{"compound": "In2Ba3O5Cl2", "space_group": "P212121, no. 19", "method": "ML-r²SCAN shifted to the HSE06 gap", "refractive index at 589 nm (along c)": 1.92}
{"compound": "CsK2MgTlCl8", "space_group": "P-1", "method": "ML-r²SCAN+rVV10 shifted to the HSE06 gap", "refractive index at 589 nm (along c)": 1.76}
{"compound": "CrHfTaO6", "space_group": "P-1", "method": "ML-r²SCAN+U shifted to the HSE06 gap", "refractive index at 589 nm (along c)": 2.20}
{"compound": "Li2KNbS4", "space_group": "I-42m", "method": "ML-r²SCAN shifted to the HSE06 gap", "refractive index at 589 nm (along c)": 2.35}
{"compound": "Mg4LiP3", "space_group": "P1, no. 1", "method": "ML-r²SCAN shifted to the HSE06 gap", "refractive index at 589 nm (along c)": 2.96}
{"compound": "Na6SrF8", "space_group": "R-3", "method": "ML-r²SCAN+U shifted to the HSE06 gap", "refractive index at 589 nm (along c)": 1.37}
{"compound": "Ra2HgAs2", "space_group": "Cccm", "method": "ML-r²SCAN+rVV10 shifted to the HSE06 gap", "refractive index at 589 nm (along c)": 4.18}
{"compound": "barium selenate", "space_group": "Cmce, no. 64", "method": "ML-r²SCAN shifted to the HSE06 gap", "refractive index at 589 nm (along c)": 1.70}
{"compound": "C10H8I2CdN2", "space_group": "P1, no. 1", "method": "ML-r²SCAN+rVV10 shifted to the HSE06 gap", "refractive index at 589 nm (along c)": 1.97}
{"compound": "LaNa2SiH5F4", "space_group": "I4mm, no. 107", "method": "ML-r²SCAN shifted to the HSE06 gap", "refractive index at 589 nm (along c)": 1.64}
{"compound": "Ag2Cd7Mg7Li2S16", "space_group": "I4mm, no. 107", "method": "ML-r²SCAN+rVV10 shifted to the HSE06 gap", "refractive index at 589 nm (along c)": 2.39}
{"compound": "CrMn2Y3Se8", "space_group": "R-3m, no. 166", "method": "ML-r²SCAN shifted to the HSE06 gap", "refractive index at 589 nm (along c)": 2.99}
{"compound": "Cd3Ca3Sb3Br2Cl", "space_group": "P21, no. 4", "method": "ML-r²SCAN+rVV10 shifted to the HSE06 gap", "refractive index at 589 nm (along c)": 3.30}
{"compound": "Ac2Na6Cs4HF15", "space_group": "C2, no. 5", "method": "ML-r²SCAN shifted to the HSE06 gap", "refractive index at 589 nm (along c)": 1.49}
{"compound": "SrGa4Se7", "space_group": "Pmn21", "method": "ML-r²SCAN+rVV10 shifted to the HSE06 gap", "refractive index at 589 nm (along c)": 2.66}
{"compound": "BaFeF4", "space_group": "Cmc21", "method": "ML-r²SCAN+U shifted to the HSE06 gap", "refractive index at 589 nm (along c)": 1.56}
{"compound": "PaBa2LiO5", "space_group": "Immm, no. 71", "method": "ML-r²SCAN+rVV10 shifted to the HSE06 gap", "refractive index at 589 nm (along c)": 1.98}
{"compound": "Bi2RaLi4", "space_group": "R-3m, no. 166", "method": "ML-r²SCAN+rVV10 shifted to the HSE06 gap", "refractive index at 589 nm (along c)": 4.14}
{"compound": "VOF", "space_group": "Ama2", "method": "ML-r²SCAN+U shifted to the HSE06 gap", "refractive index at 589 nm (along c)": 2.25}
{"compound": "calcium hexafluorosilicate", "space_group": "P-31c, no. 163", "method": "ML-r²SCAN shifted to the HSE06 gap", "refractive index at 589 nm (along c)": 1.37}
{"compound": "Nb3ScLiBrO9", "space_group": "P3, no. 143", "method": "ML-r²SCAN shifted to the HSE06 gap", "refractive index at 589 nm (along c)": 2.18}
{"compound": "C4H5LaClN2O3", "space_group": "P21/c, no. 14", "method": "ML-r²SCAN+rVV10 shifted to the HSE06 gap", "refractive index at 589 nm (along c)": 1.79}
{"compound": "NdGeCl4", "space_group": "C2/m, no. 12", "method": "ML-r²SCAN+rVV10 shifted to the HSE06 gap", "refractive index at 589 nm (along c)": 2.08}
{"compound": "CaPtF6", "space_group": "R-3m", "method": "ML-r²SCAN shifted to the HSE06 gap", "refractive index at 589 nm (along c)": 1.69}